Rough figures, taken from calculations and perturbed at random

## θ-Al2O3, Ge(Al) diffusing via V(Al) in the -2 charge state
approximate r2SCAN results
migration barrier (along [0 1 0]): 2.48 eV

## ZnO (space group P63mc), +2 state of diffusing Be interstitials, wurtzite
approximate HSE06 results
energy barrier for diffusion (excluding formation) (within the (0 0 1) plane): 0.72 eV

## LaAlO3 (space group R-3c), interstitially diffusing In in charge state +1, rhombohedral
approximate r2SCAN results
remark: r2SCAN's barrier changed by -0.31 eV from the smaller supercell to the larger, so it may not be converged in the cell's size
energy barrier for diffusion (excluding formation) (within the (0 0 1) plane): 0.71 eV

## MgO (space group Fm-3m), Ga in interstitial configuration in the +1 charge state, rock-salt
approximate r2SCAN results
diffusion barrier (in all three dimensions): 0.9 eV

## YOF, interstitially diffusing Ti carrying total charge +4, rhombohedral
approximate r2SCAN results
remark: r2SCAN's barrier changed by +0.55 eV from the smaller supercell to the larger, so it may not be converged in the cell's size; In r2SCAN a form with the displaced host atom further from the guest, or the host further rearranged, lies up to 0.8 eV below the lowest compact form; In r2SCAN the search met a form with two or more host atoms on other elements' sites, 3.5 eV under the path's top; The r2SCAN search in 96 sites also met a path whose top is at only about 2.0 eV
activation energy for migration (within the (0 0 1) plane): 2.45 eV

## hexagonal La2O3, C interstitial in charge state +4
approximate r2SCAN results
remark: The lowest form's or the saddle's largest moves, in the smaller cell and then in HSE06, add up to over 0.8 Å, so HSE06's value is less sure
energy barrier for diffusion (excluding formation) (within the (0 0 1) plane): 1.3 eV

## TiO2, interstitial Ca [+2], rutile
approximate r2SCAN results
remark: The test that the top is a first-order saddle didn't settle
energy barrier for diffusion (excluding formation) (along [0 0 1]): 1.1 eV

## Si2N2O, Al_i carrying total charge +1, orthorhombic
approximate HSE06 results
long-range migration barrier (along [0 0 1]): 0.64 eV

## rock-salt TaC, Nb on Ta moving with a neighbouring V_Ta
approximate r2SCAN results
migration barrier (in all three dimensions): 5.35 eV

## TiSi2, W_Ti-V_Ti pair, C54
approximate r2SCAN results
remark: In r2SCAN the search met a form with two or more host atoms on other elements' sites, 1.3 eV under the path's top
activation energy for migration (in all three dimensions): 5.2 eV

## ZrSiO4, Mo atom at an interstitial site carrying total charge +6, zircon-type
approximate HSE06 results
migration barrier (along [0 0 1]): 1.21 eV

## ZrO2 (space group P21/c), Pd migration by the interstitial mechanism, monoclinic, charge 0
approximate r2SCAN results
migration barrier (within the (1 0 0) plane): 2.2 eV

## bixbyite Sc2O3, interstitial Ni atom, q = 0
approximate HSE06 results
energy barrier for diffusion (excluding formation) (in all three dimensions): 0.64 eV

## bulk hexagonal BN, Si interstitial [0], unpaired electrons: 2
approximate r2SCAN results
energy barrier for diffusion (excluding formation) (within the (0 0 1) plane): 0 eV

## germanium, Mn_i in the +1 charge state, unpaired electrons: 4
approximate r2SCAN results
remark: At the lowest form or the saddle a carrier is only weakly bound, and spreads over much of the supercell
migration barrier (in all three dimensions): 0.36 eV

## SiC, diffusing P interstitials in the -1 charge state, 4H
approximate r2SCAN results
diffusion barrier (within the (0 0 1) plane): 1.15 eV